At the ML-r²SCAN with HSE06 band edges level, the HfRh–GaAs(110) interface (remark: this method failed a lab check) shows an n-type Schottky barrier of 0.52 eV.
At the ML-r²SCAN with HSE06 band edges level, the MgCu2–Si(100) interface, with As segregation (remark: this method failed a lab check) shows an n-type Schottky barrier of 0.30 eV.
According to ML-r²SCAN with HSE06 band edges, the Pt3Sn–Si(100) interface (remark: this method failed a lab check) has an n-type Schottky barrier of 0.65 eV.
According to ML-r²SCAN with HSE06 band edges, the MgRh–Si(110) interface (remark: this method failed a lab check) has an n-type Schottky barrier of 0.58 eV.